These notes report only estimates from a machine-learned model of what the named methods would give, not calculations or measurements. Some random noise has been added.

According to ML-HSE06, the defect-defect binding energy for Ga at a site normally held by Al and interstitial S side by side in AlAs (F-43m) (remark: all defects neutral) equals 0.39 eV.
Going by ML-HSE06, the binding energy for the W_i defect and Ti substituting for B in adjacent positions in the BN (P63/mmc) lattice (remark: all defects neutral) should be 1.9 eV.
The predicted pair binding energy for an extra Ti atom between lattice sites directly beside substitutional C on the Sc site in bixbyite Sc2O3 (remark: all defects neutral), using ML-HSE06, is 4.2 eV.
[ML-HSE06] The pair stabilization energy (energy saved by combining two neutral defects into a neutral complex) for the nearest-neighbour pair of Si occupying one O site and the Sb_Ce substitutional defect in CeO2 (Fm-3m) is 3.22 eV.
Here the defect-pair binding energy (all species neutral, positive for attraction) for a single La atom replacing Cu paired with the Fe_i defect at nearest-neighbour distance in Cu2O is given by ML-HSE06 as 0.91 eV.
If you need the pair stabilization energy (energy saved by combining two neutral defects into a neutral complex) for one F atom in an interstitial position and the Au_i defect on neighbouring sites in hexagonal La2O3, ML-HSE06 gives about 1.69 eV.
Entry for SiO2 containing an interstitial Hf atom and the Pd_i defect as nearest neighbours: ML-HSE06 neutral-state binding energy = 3.1 eV.
Applied to a defect pair in InGaAs2 (P-4m2) with Te on the As sublattice next to the In monovacancy, ML-HSE06 gives the neutral-state binding energy as 1.3 eV.
With the ML-HSE06 functional, the binding energy (cost of moving the two defects far apart, all species neutral) for one Au atom in an interstitial position adjacent to a single P vacancy in InP (F-43m) works out to 2.9 eV.
